All results below come from a machine-learned surrogate that estimates what the named method would give; none is a calculation or measurement. Some random noise has been added.

The predicted relaxed adhesion energy (work per area to split the interface, minimized over which surface keeps the impurity) for Ag(111) in contact with ZrO2-ended cubic perovskite-type BaZrO3(001) across an interface containing Cl at 4.0 atoms per nm² (remark: not checked against measurements), using surrogate r2SCAN, is 0.4 J/m2.
With exchange and correlation described by surrogate r2SCAN, the relaxed work of separation (cost per unit area of detaching the film, with the impurity on the more favourable face) for the Sn(100)/Ti-ended Ti5Si3(0001) (Mn5Si3 structure) interface with F at a coverage of 0.56 ML (remark: not checked against measurements) is about 0.56 J/m2.
For the work of separation (relaxed, with the impurity staying on whichever surface gives the lower energy) for Re(0001)/monoclinic tungsten trioxide-type WO3(010) with 4.5 atoms of O per square nanometre between film and substrate (remark: this method failed a lab check: a work of adhesion's change between two substrates), the surrogate r2SCAN+rVV10 value is 1.21 J/m2.
We consider the Ir(111)/Sr2TiO4(001) (K2NiF4 structure) interface with 8.7 atoms/nm² of F (remark: not checked against measurements), for which the surrogate r2SCAN interfacial work of separation (both surfaces relaxed, impurity retained by the one that binds it more strongly) is about 1.4 J/m².
Within the surrogate r2SCAN+rVV10 approximation, the relaxed work of separation (cost per unit area of detaching the film, with the impurity on the more favourable face) for a film of Tl(0001) on Pd2Si(0001) (Fe2P structure) with 3.5 atoms/nm² of F at the interface (remark: this method has passed no lab check, and failed one on pairs that react) takes the value 1.58 J/m2.
The surrogate r2SCAN+rVV10 prediction for the relaxed work of adhesion of the Pb(001)/Si-ended Mo3Si(110) (A15 structure) junction incorporating Si at an areal density of 4.5 nm^-2 (remark: this method has passed no lab check, and failed one on pairs that react) is about 0.89 J/m².
We consider an interface holding an amount of B equivalent to 0.22 ML between Au(111) and Ti-ended tetragonal perovskite-type PbTiO3(100) (remark: not checked against measurements), for which the surrogate r2SCAN separation energy per unit area (after relaxation, impurity kept on the side that minimizes the energy) is about 1.01 J/m2.
Evaluating the relaxed work of separation (cost per unit area of detaching the film, with the impurity on the more favourable face) for the Ca(111)-on-rock salt-type TiN(110) interface carrying 4.0e14 F atoms per square centimetre (remark: not checked against measurements) with surrogate r2SCAN gives about 2.2 J/m2.
Estimated relaxed separation work for Ru(0001)/MgO(001) (rock salt structure) with 1.4e15 atoms/cm² of H between film and substrate (remark: not checked against measurements) (surrogate r2SCAN): 0.41 J/m².
With the surrogate r2SCAN+rVV10 functional, the relaxed separation work for the Ni(111)/tetragonal zirconia-type ZrO2(001) interface after the addition of F at a dose of 3.9e14 cm^-2 (remark: this method failed a lab check: a work of adhesion's change between two substrates) works out to 1.73 J/m².
Evaluating the relaxed separation work for C-ended WC(0001) (tungsten carbide structure) coated with Sn(100), with 0.80 ML of O at the boundary (remark: not checked against measurements) with surrogate r2SCAN gives 1.1 J/m².
This section concerns Sb(0001) on LaPO4(010) (monazite structure) with 11.6 H atoms per square nanometre where the two meet (remark: this method failed a lab check: a work of adhesion's change between two substrates), whose film-substrate work of separation (including relaxation, with the impurity remaining on the surface where it is more stable) in surrogate r2SCAN+rVV10 is 0.2 J/m2.
For an overlayer of Pd(001) on wurtzite-type ZnO(10-10) with a sheet density of 6.0e14 Ti atoms per cm² at the buried interface (remark: this method failed a lab check: a work of adhesion's change between two substrates), we find the surrogate r2SCAN+rVV10 work of separation (relaxed, with the impurity staying on whichever surface gives the lower energy) to be 3.80 J/m².
Note on the Mo(110)/N-ended Ta2N(11-21) (ε-Fe2N structure) interface after the addition of S at a coverage of 0.12 ML (remark: this method has passed no lab check, and failed one on pairs that react): work of separation after relaxation with surrogate r2SCAN+rVV10 is 2.79 J/m².
The entry for Fe(110) on Zr-ended aluminium diboride-type ZrB2(0001) with Cl impurities at 7.7e14 cm⁻² between them (remark: not checked against measurements) records the surrogate r2SCAN relaxed adhesion energy (work per area to split the interface, minimized over which surface keeps the impurity) as about 0.3 J/m².
The value we adopt for the surrogate r2SCAN+rVV10 relaxed separation work (lower of the values for leaving the impurity on the film or on the substrate) of Ta2C(01-11) (anti-CdI2 structure) covered first with B impurities at 1.1e15 cm⁻² and then with NiAl(110) (remark: this method has passed no lab check, and failed one on pairs that react) is 3.75 J/m².
